## monoclinic SbPO2Cl6 (No. 14)
ML-DFT-HSE06 results
estimated energy gap: 3.84 eV